| crystal | space group | system | functional | remark | result |
|---|---|---|---|---|---|
| bilayer of PtTeI₄ | - | - | ML-r2SCAN+rVV10 | this method failed a lab check | energy per unit area required to separate the layers 0.261 J/m^2 |
| Sc₂Mg₂Zn₁₅ | R3̄m | - | ML-DFT-r2SCAN | - | predicted E_gap 0.00 eV |
| La₂MoO₆ | I4₁/acd | F_O, in the growth that favours it most | ML-r2SCAN with HSE06 band edges | further charges may be stable | energy of defect formation with the Fermi level at the gap centre -0.47 eV |
| TbGa2Si2 | P-3m1 | (0001) surface | ML-DFT-r2SCAN | - | work function φ 4.53 eV |
| iridium sesquisulfide (Ir₂S₃) | Pbcn | O_S | ML-DFT-HSE06 | further charges may be stable | trap level E_t − E_v (0/+1) 0.01 eV |
| Fe4Cu4NiO4F16 | C2 | - | ML-DFT-HSE06 | - | ε_∞ 4.21 |
| Fr₃TeS₅ | P1̄ | - | ML-r2SCAN+rVV10 | - | conduction-band effective mass 2.50 m₀ |
| CaIn2O4 | Fd-3m | interstitial Li | ML-r2SCAN with HSE06 band edges | further charges may be stable | trap level E_t − E_v (0/+1) 3.56 eV |
| CaO₂ (001)/MgGeN₂ (100) interface, lattice match 2 | - | - | ML-r2SCAN+rVV10 | this method failed a lab check | work per unit area to separate the interface into two free surfaces 1.12 J/m^2 |
| Lu₂(HfN₂)₃ | R3̄c | Hf–N antisite pair, charge: 0 | ML-DFT-r2SCAN | - | E_f (close antisite pair) 10.74 eV |
| Ba2V2O7 | P-1 | Ba migration by the vacancy mechanism, charge: 2, path: the easiest | ML-r2SCAN on a learned potential's paths | - | diffusion energy barrier 1.26 eV |
| Li₂BeSiSe₄ | I4̄ | Si–Be antisite pair, charge: 0 | ML-DFT-r2SCAN | - | E_f (close antisite pair) 1.84 eV |
| ScRuGa₃ | Pm3̄m | neutral V_Ga, Ga-rich | ML-DFT-r2SCAN | - | formation energy 1.29 eV |
| AlGaN₂ (0001) contacted by ZrAl₃ | - | - | ML-r2SCAN with HSE06 band edges | this method failed a lab check | φ_Bn 1.26 eV |
| Ba₀.₅Pb₀.₅Hf₀.₅Ti₀.₅O₃/LaScO₃ interface, (001) orientation, at the in-plane lattice constant of KNbO₃ | - | - | an ML model of a dielectric-dependent hybrid+SOC | this method failed a lab check | ΔE_v (Ba₀.₅Pb₀.₅Hf₀.₅Ti₀.₅O₃ relative to LaScO₃) 0.64 eV |
| bilayer of Al₂Se₃ | - | - | ML-r2SCAN+rVV10 | this method failed a lab check | energy per unit area required to separate the layers 0.248 J/m^2 |